Machine-learning estimates for materials that may not exist.

Crystal & Theory & Remark & Index of refraction at 633 nm \\
\hline
melt-quenched amorphous (ZrO$_{2}$)$_{0.773}$(Lu$_{2}$O$_{3}$)$_{0.227}$ & ML-r2SCAN with HSE06's shift & a learned potential made the glass; this method failed a lab check & 2.11 \\
melt-quenched amorphous (HfO$_{2}$)$_{0.75}$(GeO$_{2}$)$_{0.25}$ & ML-r2SCAN with HSE06's shift & a learned potential made the glass; this method failed a lab check & 2.01 \\
amorphous ZrO$_{2}$-Al$_{2}$O$_{3}$-SiO$_{2}$ (molar ratio 67.5:20.5:12) & ML-r2SCAN with HSE06's shift & a learned potential made the glass; this method failed a lab check & 1.98 \\
melt-quenched amorphous (ZnO)$_{0.72}$(GeO$_{2}$)$_{0.138}$(Ga$_{2}$O$_{3}$)$_{0.058}$(SnO$_{2}$)$_{0.085}$ & ML-r2SCAN with HSE06's shift & a learned potential made the glass; this method failed a lab check & 1.98 \\